tetragonal Be15GaGe16As32 in I-4, No. 82
functional: ML-r2SCANh
formation energy: -0.2 eV per atom

orthorhombic MnAl2Pd4Au4 in Pmmm, No. 47
functional: ML-r²SCAN
formation energy: -0.5 eV per atom